Output of a DFT surrogate for possibly hypothetical materials (not calculations)

According to ML-HSE06 hybrid DFT, the F_S defect in Ag2CeRb2K2SeS5 in P-1 (remark: further charges may be stable) has a transition level above valence band (+1/0) of 0.70 eV.

At the ML-r2SCAN meta-GGA level, YB2(11-20) surface in P6/mmm shows a work function of 2.94 eV.

At the ML-HSE06 hybrid DFT level, the F_O defect in C8H4N2O2 in P2_1/c (remark: further charges may be stable) shows a transition level above valence band (+1/0) of 1.42 eV.

At the ML-r²SCAN+rVV10 with HSE06 band edges level, Fdd2 Y3Ge5(001) on R3m InGaZnO4(11-20) (remark: this method failed a lab check) shows an electron barrier of -0.02 eV.

At the ML-r2SCAN meta-GGA level, a pair of Hf_Pd and Pd_Hf antisite defects in Pd12Hf2P7 in P-6 (charge: 0) shows an energy to exchange two nearby atoms of 1.10 eV.

According to ML-DD-RSH-CAM, Ca on Ba's site in BaSiO3 in R-3m (remark: further charges may be stable) has a transition level above valence band (+1/0) of 1.24 eV.

At the ML-r2SCAN meta-GGA level, InNiDy3S7 in P6_3 (evaluated at temperature T = 300 K) shows an isotopically pure lattice thermal conductivity of 1.22 W/(m K).

At the ML-r²SCAN with hybrid band edges level, amorphous Sn0.8La0.2O1.38N0.35 on 4H-SiC (remark: a learned potential made the glass; this method failed a lab check) shows an electron barrier of -1.52 eV.

At the ML-r²SCAN+rVV10 level, PdAs2(110) on W2B(101), lattice match 2 (remark: this method failed a lab check) shows a work of separation of 3.48 J/m².

At the ML-r2SCAN meta-GGA level, the Pb3Ti/a-HfO2 interface, with 7 O/nm² at the interface (remark: a learned potential made the glass) shows a unrelaxed work of separation of 3.19 J/m².

At the ML-r²SCAN+rVV10 level, Mo7Ba(11-20) surface in R3m shows a work function of 3.46 eV.

According to ML-r²SCAN+rVV10 with HSE06 band edges, the Tb_Zn defect in ordered Mg0.5Zn0.5Te in P-4m2 (remark: further charges may be stable; 4f levels left out) has a transition level above valence band (+1/0) of 2.39 eV.

According to ML-r²SCAN+rVV10 with HSE06 band edges, MoC(11-20) on CaMg2As2(10-11) (remark: this method failed a lab check) has an electron barrier of 0.73 eV.

According to ML-HSE06 hybrid DFT, ScYAg2O4 in R-3m has a predicted band gap of 3.54 eV.

At the ML-r2SCAN meta-GGA level, Ti2HfO in Pnna shows a resistivity at 300 K of 38.2 μΩ cm.

At the ML-r²SCAN+rVV10 level, BeRbCsI4(010) surface in P2_1/m shows a surface energy of 0.16 J/m2.